Machine-learning estimates, not calculations

When Pnma IrSi(101) on P4/mmm NbIr(101) is calculated with surrogate r2SCAN+rVV10, the work of separation W<sub>sep</sub> is 4.1 J/m².